Estimates, from a fitted model

# ML-estimated static permittivity; ML-estimated heat conductivity [W m⁻¹ K⁻¹]; ML-estimated bulk modulus K [gigapascals]; ML-estimated band gap [eV]
NbFe$_{2}$SnNO$_{5}$: 24.6 3.18 170 1.4
Ca2O3: 10.0 6.2 110 4.8
Nd$_{4}$Ge$_{3}$O$_{12}$: 14.6 2.52 130 4.9
Tb6B4Te6S6O21: 10.5 1.99 62 3.3
SmTeI: 11.8 1.17 22 1.9
Sr$_{5}$Ta$_{3.7}$Nb$_{0.3}$O$_{15}$: 34.5 1.59 130 4.3
TeSiPbO6: 19.9 3.60 120 4.0
ScMn2O5: 18.9 3.45 170 1.5
SrHf$_{2}$CuO$_{6}$: 18.8 2.70 160 2.5
Mg$_{0.99}$Co$_{0.01}$O [Fm$\bar{3}$m, cubic]: 9.6 34.4 170 6.3
AgTa$_{0.68}$Nb$_{0.32}$O$_{3}$: 373 1.90 160 2.9
BiSCl$_{3}$O$_{2}$: 14.3 0.75 20 3.1
Zn2KBr5: 6.6 0.68 14 4.7
MgHfNb$_{2}$O$_{8}$: 21.9 2.25 180 4.4
Sm$_{2}$ZnO$_{4}$: 15.4 3.46 130 4.3
Cs$_{2}$Al$_{2}$B$_{2}$Te$_{7}$: 8.0 0.99 14 2.0
Rb$_{0.3}$K$_{0.7}$F: 5.8 2.51 31 10.2
ZrAg2S3: 26.4 0.500 55 1.5
Ba$_{3}$Na$_{2}$IrF$_{12}$: 7.7 1.56 48 2.5
Ca2BaSi2S7 [P-421m]: 10.9 1.11 45 3.9
CdGa$_{4}$I$_{6}$O$_{22}$: 10.1 1.31 34 4.1
Yb$_{2}$Zr$_{2}$O$_{7}$: 28.8 2.51 180 3.8
Eu$_{4}$Dy$_{2}$Nb$_{2}$Au$_{2}$O$_{17}$: 19.5 2.10 140 2.4
La$_{1.6}$Bi$_{0.4}$S$_{3}$: 29.0 0.84 67 1.7